# Predictions of a model fitted to DFT for materials that may not exist

| crystal | symmetry | method | electronic polarizability [Å³ per formula unit] |
|---|---|---|---|
| ZrYF7 | P21 | ML-HSE06 | 9 |
| Ba6LaGaB6O18 | Pm | ML-r2SCAN | 45 |
| Na4GeO4 (sodium orthogermanate) | P-1 | ML-HSE06 | 9 |
| NaMgCl3 | P4/mbm | ML-r2SCAN | 9 |
| C16H26N2S2 | P-1 | ML-r²SCAN and r²SCAN+rVV10 | 20 |
| La2Te3 | C2/m | ML-r²SCAN and r²SCAN+rVV10 | 33 |
| WSnO5 | C2/c | ML-HSE06 | 11 |
| Na2H14C7N6 | P2 | ML-HSE06 | 21 |
| SmNbO4 (samarium niobate) | C2/c | ML-PBEsol+U | 10 |
| MnSrO2 | Pnma | ML-HSE06 | 7 |
| CsDyTa2SiAg6Se12 | P-4 | ML-HSE06 | 81 |
| Y2O5Ti | Cmcm | ML-HSE06 | 14 |
| Ca3Al2O6 (tricalcium aluminate) | I4/mmm | ML-r2SCAN | 13 |
| WZnO3F2 | Cmcm | ML-HSE06 | 9 |
| As2O5 (arsenic pentoxide) | Cmcm | ML-HSE06 | 9 |
| MnMg5O6 | C2/m | ML-HSE06 | 12 |
| BeCsB3O6 | Pna21 | ML-r2SCAN | 11 |
| InSr3As3 | Cmce | ML-HSE06 | 36 |
| CaCu2O4 | I41/a | ML-HSE06 | 12 |
| Sr2GeO3 | Pbcn | ML-r2SCAN | 12 |
| BeSrSi2N4 | I-4 | ML-HSE06 | 11 |
| Be3Sr6Si4Cl6O13 | I4/m | ML-HSE06 | 49 |
| Ni5Na2Si4O14 | P-1 | ML-PBEsol+U | 30 |
| CaBi5O9 | P1 | ML-r²SCAN+rVV10 and HSE06 | 36 |